Values estimated by a neural network for real and hypothetical materials (not first-principles results).

ML-r2SCAN with HSE06 band edges run on LaB6/InGaAs2(001) interface (remark: this method failed a lab check) finished: electron barrier height = -0.20 eV
ML-r2SCAN with HSE06's shift run on amorphous P0.54Hf0.46Ox (remark: a learned potential made the glass; this method failed a lab check) finished: estimated optical band gap (Tauc) = 6.33 eV